Cs2Rb6AuIn11 (R-3c, #167), neutral V_Cs, Cs-rich conditions
functional: ML-DFT-r2SCAN
formation enthalpy: 1.47 eV

Cs2Zr(IO3)6 (R-3, #148), neutral V_O, O-rich conditions
functional: ML-DFT-r2SCAN
formation enthalpy: 1.64 eV

Ba8Hf6O19(O2) (C2, #5), neutral V_O, O-rich conditions
functional: ML-DFT-r2SCAN
formation enthalpy: 2.85 eV

Co2ZnC (R-3m), neutral C vacancy, C-rich
functional: ML-DFT-r2SCAN
formation enthalpy: 0.21 eV

V2AgS5 (Cmcm, #63), neutral Vac_V, V-rich conditions
functional: ML-r2SCAN+rVV10
formation enthalpy: 4.42 eV

Hf3Zr2V3N8 (Cmme), neutral N vacancy, N-rich
functional: ML-DFT-r2SCAN
formation enthalpy: 2.16 eV

ErCsSb (P63/mmc, #194), neutral V_Sb, Sb-rich conditions
functional: ML-r2SCAN+rVV10
formation enthalpy: 4.01 eV

lead(IV) oxide (PbO2) (Pbca, #61), neutral V_Pb, Pb-rich conditions
functional: ML-DFT-r2SCAN
formation enthalpy: 6.62 eV

YV3O9 (P21/m, #11), neutral Vac_O, O-rich conditions
functional: ML-DFT-r2SCAN
formation enthalpy: 3.18 eV

TiSc (Pmma), neutral Sc vacancy, Sc-rich
functional: ML-DFT-r2SCAN
formation enthalpy: 2.33 eV

MgAlNOF6 (Ima2), neutral O vacancy, O-rich
functional: ML-DFT-r2SCAN
formation enthalpy: 2.96 eV

FeAgSeSO8 (C2/m, #12), neutral V_Fe, Fe-rich conditions
functional: ML-r2SCAN+U
formation enthalpy: 7.59 eV

LaTi2Pd9 (P4/mmm, #123), neutral V_Pd, Pd-rich conditions
functional: ML-DFT-r2SCAN
formation enthalpy: 1.49 eV

Ca6P2N (P42/mnm, #136), neutral V_N, N-rich conditions
functional: ML-DFT-r2SCAN
formation enthalpy: 3.26 eV

SrTi3Nb9InAg (Fmm2, #42), neutral V_Sr, Sr-rich conditions
functional: ML-DFT-r2SCAN
formation enthalpy: 2.49 eV

Cu2MgSiSe4 (Pmn21, #31), neutral V_Cu, Cu-rich conditions
functional: ML-DFT-r2SCAN
formation enthalpy: 0.19 eV

silver tetrathiophosphate (Ag3PS4) (Pmn21, #31), neutral V_Ag, Ag-rich conditions
functional: ML-DFT-r2SCAN
formation enthalpy: 0.64 eV

HfAl3SbO9 (P-1, #2), neutral V_Al, Al-rich conditions
functional: ML-DFT-r2SCAN
formation enthalpy: 12.96 eV

Sr2Ce3TeN6 (P-421m, #113), neutral V_N, N-rich conditions
functional: ML-DFT-r2SCAN
formation enthalpy: -0.45 eV

YMgS (P-62m), neutral Y vacancy, Y-rich
functional: ML-DFT-r2SCAN
formation enthalpy: 1.71 eV

CrSi2-type niobium digermanide, neutral V_Ge, Ge-rich conditions
functional: ML-DFT-r2SCAN
formation enthalpy: 1.41 eV

KGdSiS4 (P21, #4), neutral V_Si, Si-rich conditions
functional: ML-r2SCAN+rVV10
formation enthalpy: 4.36 eV

C4H6MnO5 (Pna21, #33), neutral V_Mn, Mn-rich conditions
functional: ML-DFT-r2SCAN
formation enthalpy: 4.16 eV

Ta4Ni2Pd3 (Cmmm, #65), neutral V_Ni, Ni-rich conditions
functional: ML-DFT-r2SCAN
formation enthalpy: 2.19 eV